According to ML-HSE06 hybrid DFT, La3InS6 [Cmc21] has an electronic permittivity of 5.5. According to ML-HSE06 hybrid DFT, rhombohedral NiTiF6 [#148] has an electronic permittivity of 2.5. At the ML-HSE06 hybrid DFT level, triclinic AuIrF6 [#2] shows an electronic permittivity of 4.1. According to ML-r2SCANh, Pd3TiO8 [Pm] has an electronic permittivity of 8. According to ML-HSE06 hybrid DFT, Lu2CdS4 thiospinel has an electronic permittivity of 5.3. According to ML-HSE06 hybrid DFT, orthorhombic Ba3CaBi3O7F3 [#70] has an electronic permittivity of 3.8. According to ML-HSE06 hybrid DFT, tetragonal Sm2O2Se [#139] has an electronic permittivity of 5.4. At the ML-r2SCAN meta-GGA level, cubic Mg4B6O12S [#217] shows an electronic permittivity of 2.9. According to ML-r2SCAN meta-GGA, Li4In2AlSn2BS10 [P2221] has an electronic permittivity by r2SCAN of 5.9. At the ML-HSE06 hybrid DFT level, monoclinic KSr2(SO4)2(OH)2 [#8] shows an electronic permittivity of 2.4. At the ML-r2SCAN meta-GGA level, MgLu2O4 [Cmcm] shows an electronic permittivity by r2SCAN of 3.9. According to ML-r2SCAN meta-GGA, trigonal BiInWO6 [#163] has an electronic permittivity by r2SCAN of 5.8. According to ML-HSE06 hybrid DFT, orthorhombic Sr3Se2O [#71] has an electronic permittivity of 4.3. According to ML-HSE06 hybrid DFT, orthorhombic K2HfO3 [#63] has an electronic permittivity of 2.9. At the ML-r2SCAN meta-GGA level, orthorhombic TlILa2O6 [#33] shows an electronic permittivity by r2SCAN of 4.4. At the ML-HSE06 hybrid DFT level, KGaGe2O6 [C2/c] shows an electronic permittivity of 3.1. At the ML-HSE06 hybrid DFT level, cubic Cs2MoF6 [#225] shows an electronic permittivity of 2.1. According to ML-HSE06 hybrid DFT, cubic rubidium tin trichloride [#221] has an electronic permittivity of 4.6. According to ML-r2SCAN meta-GGA, orthorhombic Sr2ZnSnS5 [#36] has an electronic permittivity by r2SCAN of 6.0. According to ML-HSE06 hybrid DFT, triclinic Mg3Al2Ag6F18 [#2] has an electronic permittivity of 2.5. At the ML-r2SCAN meta-GGA level, monoclinic BaSrMg3F10 [#14] shows an electronic permittivity by r2SCAN of 2.1. At the ML-r2SCAN and r2SCAN+rVV10 level, trigonal FrAlAs2Se6 [#163] shows an electronic permittivity of 5.9. According to ML-r2SCAN meta-GGA, monoclinic gadolinium pyrosilicate [#12] has an electronic permittivity of 3.2. According to ML-r2SCAN meta-GGA, Cs2Se [Pnma] has an electronic permittivity by r2SCAN of 3.8.